Within ML-r2SCAN shifted to the HSE06 gap+SOC, tetragonal cesium radium protactinium oxide Cs<sub>2</sub>RaPa<sub>2</sub>O<sub>7</sub> (No. 139) is found to have a theoretical maximum power conversion efficiency of a 0.5 μm thick solar cell from direct absorption of 0 %.
C11H20PAs (P-1) was studied in ML-r2SCAN+rVV10 shifted to the HSE06 gap, where its theoretical maximum power conversion efficiency of a 0.5 μm thick solar cell from direct absorption equals 0 %.
Rb(NH3)2Cl (Ibam) was studied in ML-r2SCAN+rVV10 shifted to the HSE06 gap, where its theoretical maximum power conversion efficiency of a 0.5 μm thick solar cell from direct absorption equals 0 %.
orthorhombic CsO<sub>6</sub>P<sub>2</sub>Tl (No. 43) was studied in ML-r2SCAN shifted to the HSE06 gap, where its theoretical maximum power conversion efficiency of a 0.5 μm thick solar cell from direct absorption equals 0 %.
Within ML-r2SCAN+rVV10 shifted to the HSE06 gap, monoclinic NaH<sub>23</sub>C<sub>34</sub>N<sub>4</sub>O<sub>16</sub> (No. 11) is found to have a theoretical maximum power conversion efficiency of a 0.5 μm thick solar cell from direct absorption of 4 %.
Within ML-r2SCAN shifted to the HSE06 gap, monoclinic strontium magnesium oxide SrMg<sub>2</sub>O<sub>3</sub> (No. 12) is found to have a theoretical maximum power conversion efficiency of a 0.5 μm thick solar cell from direct absorption of 0 %.
monoclinic strontium selenide SrSe<sub>2</sub> (No. 12) was studied in ML-r2SCAN+rVV10 shifted to the HSE06 gap, where its theoretical maximum power conversion efficiency of a 0.5 μm thick solar cell from direct absorption equals 25 %.
K2ZnMnF6 (Fm-3m) was studied in ML-r2SCAN+U shifted to the HSE06 gap, where its theoretical maximum power conversion efficiency of a 0.5 μm thick solar cell from direct absorption equals 0 %.